compound, symmetry, system, theory, remark, result
monoclinic KBa2V2F11 (potassium barium vanadium fluoride), "C2/m, monoclinic", at 300 K, ML-r2SCAN+U, -, lattice thermal conductivity without isotope scattering 1.11 W/mK
Si0.0625Ge0.9375/Si0.5Ge0.5 on Si0.25Ge0.75(001), -, -, ML-HSE06+SOC, this method failed a lab check, valence band offset E_v(Si0.0625Ge0.9375) − E_v(Si0.5Ge0.5) 0.35 eV
monoclinic Sc5TiO5 (scandium titanium oxide), "C2/m, monoclinic", -, ML-r2SCAN, -, G 91 GPa
monoclinic CsTeSe3, "P21/c, monoclinic", "Cs vacancy defect (VCs), in the growth that favours it most", ML-r2SCAN+rVV10 with HSE06 band edges, further charges may be stable, formation energy ΔE_f with the Fermi level at the center of the bandgap 0.05 eV
Pt3Si (110)/Ag2SiO3 (001), -, -, ML-r2SCAN+rVV10, this method failed a lab check, work of separation W_sep 2.14 J m⁻²
monoclinic Ba2ZrTiO6 (barium zirconium titanium oxide), "Cm, monoclinic", (010)-oriented surface, ML-r2SCAN, -, surface energy 1.25 J m⁻²
NaTaO3/La0.5Y0.5Al0.75Lu0.25O3 grown on Sr0.5Pb0.5SnO3(001), -, -, an ML model of a dielectric-dependent hybrid+SOC, this method failed a lab check, valence band offset E_v(NaTaO3) − E_v(La0.5Y0.5Al0.75Lu0.25O3) -0.05 eV
HfScB4, Pbam, (041) surface, ML-r2SCAN, -, workfunction 3.98 eV
kesterite Cu2ZnGeTe4, -, "Al-for-Zn substitution (AlZn), in the growth that favours it most", ML-r2SCAN+rVV10 with HSE06 band edges, further charges may be stable, formation energy ΔE_f with the Fermi level at the center of the bandgap 0.36 eV
monoclinic Na2Rb4Be2O5 (sodium rubidium beryllium oxide), "C2/m, monoclinic", -, ML-r2SCAN, -, hole effective mass 13.0 m0
Ti3NbAl3, P63/m, "Al and Ti on each other's sites, charge: 0", ML-r2SCAN, -, formation energy of a pair of neighbouring anti-site defects 1.06 eV
orthorhombic Sr2RhS3N, "Cmme, orthorhombic", -, ML-r2SCAN, -, plasma frequency ω_p 2.29 eV
trigonal BiTiSbO6, "P-31c, trigonal", at 300 K, ML-r2SCAN, -, lattice thermal conductivity without isotope scattering 2.78 W/mK
orthorhombic Y3Se4 (yttrium selenide), "Pbam, orthorhombic", (120)-oriented surface, ML-r2SCAN, -, O adsorption energy (r2SCAN) -1.76 eV
monoclinic Sr2GeO4, "P2/c, monoclinic", (110)-oriented surface, ML-r2SCAN, -, E_vac − E_VBM 5.39 eV
orthorhombic perovskite BaTiO3 (010)/NaCl (110), -, -, ML-r2SCAN+rVV10, this method failed a lab check, work of separation W_sep 0.95 J m⁻²
Rb2PdBr3F, Amm2, -, ML-r2SCAN, -, hole effective mass 4.5 m0
tetragonal Sc3Sn intermetallic, "I4/mmm, tetragonal", (101)-oriented surface, ML-r2SCAN, -, surface energy 1.33 J m⁻²
orthorhombic Pr3NiGa10 intermetallic, "Pmmm, orthorhombic", -, ML-r2SCAN, -, electron-phonon resistivity at 300 K 36.9 uOhm cm
monoclinic Sr3Au2Ge2 (strontium gold germanide), "C2/m, monoclinic", -, ML-r2SCAN, -, estimated energy band gap 0.00 eV
"amorphous Sn–Ga–Zn–O (15.7 at.% Sn, 15.3 at.% Ga, 7.3 at.% Zn and 61.7 at.% O)", -, -, ML-r2SCAN+rVV10, a learned potential made the glass, energy of formation ΔE_f -1.82 eV atom⁻¹
monoclinic Sr2Ca intermetallic, "C2, monoclinic", -, ML-r2SCAN, -, heat of formation 0.02 eV atom⁻¹
orthorhombic Zr2RuIrB4 (zirconium ruthenium iridium boride), "Pmn21, orthorhombic", (010)-oriented surface, an ML model of the study of adsorption in HSE06 (starting from r2SCAN's structures), -, E_ad of F using HSE06 -1.33 eV
monolayer BiOI on Ti(0001), -, -, ML-r2SCAN+rVV10 with HSE06 band edges, this method failed a lab check, Schottky barrier Φ_n -0.64 eV